# Properties predicted by machine learning (not first-principles results)

ML-DFT (r2SCAN) predicts that tetragonal Al2GdRu2 (space group I4/mmm, #139) has a rigidity modulus of 43.4 GPa. ML-r²SCAN+rVV10 predicts that monoclinic As3HgSe6Tl (space group P2_1/c, #14) has a rigidity modulus of 10.0 GPa. ML-r²SCAN+U+rVV10 gives rhombohedral Ba3CaF18O2 (space group R-3m, #166) a rigidity modulus of 15.0 GPa. ML-r²SCAN+rVV10 gives orthorhombic Ca2Li2MgMo6Se10 (space group Pmn2_1, #31) a rigidity modulus of 35.8 GPa.